{"compound": "Al₇Mo₆Ti₁₅", "space_group": "No. 10", "method": "ML-r²SCAN", "interband ε2 (0.75 eV)": 55}
{"compound": "Al₂CrV₃C₂", "space_group": "No. 156", "method": "ML-r²SCAN", "interband ε2 (0.75 eV)": 34.9}
{"compound": "V4HgC2S", "space_group": "I4/mmm", "method": "ML-r²SCAN", "interband ε2 (0.75 eV)": 45.5}
{"compound": "Ti2Nb8FeNi25", "space_group": "R-3m", "method": "ML-r²SCAN", "interband ε2 (0.75 eV)": 63}
{"compound": "Cd₂YSrB₂C₂", "space_group": "No. 121", "method": "ML-r²SCAN", "interband ε2 (0.75 eV)": 26.2}
{"compound": "InMg₁₀Sr", "space_group": "No. 44", "method": "ML-r²SCAN", "interband ε2 (0.75 eV)": 82}
{"compound": "Hf6RuSb2", "space_group": "P-62m", "method": "ML-r²SCAN", "interband ε2 (0.75 eV)": 37.9}
{"compound": "ThZn2Ti2", "space_group": "I4/mmm", "method": "ML-r²SCAN", "interband ε2 (0.75 eV)": 46.6}